# Neural-network predictions for materials that may not exist (not calculations)

Formula & Symmetry & Theory & Result \\
\hline
tetragonal Ni3MnCsP2 & P4/n & ML-DFT-r2SCAN & hyperbolic bandwidth 0.002 eV \\
Cs2LaV6O3Br15 & P-31c & ML-r2SCAN+rVV10 shifted to the HSE06 gap & RI at 589 nm (polarization ⊥ c) 2.00 \\